Values estimated by a neural network for real and hypothetical materials:

ML-DFT-HSE06 gives Co_i in germanium dioxide (Pbcn, orthorhombic) (remark: further charges may be stable) an E_CBM - E(+/0) of 0.3 eV. ML-r2SCAN+rVV10 and r2SCAN predicts that PdCs2I2Br4 (P21, monoclinic) has a h⁺ polaron binding energy of 30 meV.